Task: estimate the ML-r2SCAN+rVV10 shifted to the HSE06 gap result for manganese monoselenide (P63/mmc, hexagonal).
Answer: index of refraction along c at a wavelength of 589 nm 3.24